formula	symmetry	theory	threshold energy for direct absorption of 1 per micrometer [eV]
triclinic lanthanum chromium oxide La2Cr7O14	#1	ML-r²SCAN+rVV10 shifted to the HSE06 gap	1.89
monoclinic Cs2F4NpO2	#12	ML-r²SCAN shifted to the HSE06 gap	6.46
monoclinic Ca3OSSe	#11	ML-r²SCAN+rVV10 shifted to the HSE06 gap	3.72
monoclinic BaCs3O8P2	#12	ML-r²SCAN shifted to the HSE06 gap	1.52
C13H14N4O5	P-1	ML-r²SCAN+rVV10 shifted to the HSE06 gap	3.08
monoclinic Li2O16Se4Y	#12	ML-r²SCAN shifted to the HSE06 gap	2.25
Rb2SeBr4Cl2	I4/mmm	ML-r²SCAN+rVV10 shifted to the HSE06 gap	2.88
Tb4Si3Se12	P21/c	ML-r²SCAN shifted to the HSE06 gap	2.81
triclinic palladium gold fluoride PdAu2F6	#2	ML-r²SCAN+rVV10 shifted to the HSE06 gap	1.96
orthorhombic F5RbTe	#62	ML-r²SCAN shifted to the HSE06 gap	6.85
monoclinic Be4MgS9ScTa	#4	ML-r²SCAN+rVV10 shifted to the HSE06 gap	2.62
monoclinic cesium tantalum oxide Cs5TaO5	#15	ML-r²SCAN shifted to the HSE06 gap	4.21
rhombohedral Al2InLuO6	#148	ML-r²SCAN shifted to the HSE06 gap	5.49
monoclinic BaNO11P3	#14	ML-r²SCAN shifted to the HSE06 gap	4.79
monoclinic cesium yttrium titanium selenide Cs2Y2TiSe6	#14	ML-r²SCAN+rVV10 shifted to the HSE06 gap	1.80
trigonal rubidium selenide Rb2Se	#163	ML-r²SCAN+rVV10 shifted to the HSE06 gap	2.90